Estimates from a network trained on simulations (not first-principles results):

ML-r2SCAN+rVV10 gives Al<sub>2</sub>Na<sub>9</sub>K<sub>3</sub>P<sub>6</sub> (11-2) [Cm] (from the bulk band edges) an E<sub>vac</sub> − E<sub>VBM</sub> of 2.6 eV.
ML-r²SCAN predicts that a-Fe<sub>68</sub>Al<sub>10</sub>Ta<sub>5</sub>Si<sub>17</sub> (at.%) (remark: a learned potential made the glass; the modulus is about 15% above a fully relaxed glass's) has a Young modulus of 155 GPa.
ML-r2SCAN+rVV10 predicts that BaLi2SiTe2P6 [C2/c] has a conduction-band effective mass of 0.6 m₀.
ML-r²SCAN predicts that Bi<sub>2</sub>Au<sub>2</sub>LaCs (10-12) [P6<sub>3</sub>/mmc] has a WF of 3.4 eV.
ML-HSE predicts that Ca<sub>2</sub>PdP<sub>2</sub>O<sub>8</sub> [C2/m] has a predicted band gap E<sub>g</sub> of 3.5 eV.
ML-HSE gives a Tm<sub>Na</sub> center in rock-salt sodium hydride (remark: further charges may be stable; 4f levels left out) a donor level (+1/0) above E<sub>v</sub> of 4.2 eV.
ML-r²SCAN gives a dilute Sn solute in fcc metallic rhodium a solution enthalpy referenced to the pure solute element of -0.7 eV.
ML-HSE gives amorphous Si78Al16Ti6 oxynitride with 40% N (remark: a learned potential made the glass) a predicted electronic band gap taking tail states into account of 3.3 eV.